Estimates, from a fitted model

Table. ML-estimated hardness [HV].
Pt₀.₆Ir₀.₄: 151
As1 Cu1 Te1: 287
Bi2Zn2S3O2 (P-3m1): 226
Ta₀.₉₄Hf₀.₀₆: 196
Nb₁.₉Mn₁.₁: 841
Co0.93Fe0.07TiO3 (R-3): 697
Ti0.6Gd0.4: 199
cubic Ta₀.₈₃Nb₀.₁₇C (Fm3̄m): 1852